According to ML-r2SCAN+rVV10 shifted to the HSE06 gap, Hg12H32NbLi2O18 in P1 has an α_dir(589 nm) of 1.6 per μm.
At the ML-r2SCAN+rVV10 level, amorphous Ti0.36Ge0.34Ta0.3Ox (remark: a learned potential made the glass) shows a mean number of nearest neighbours around a cation of 4.99.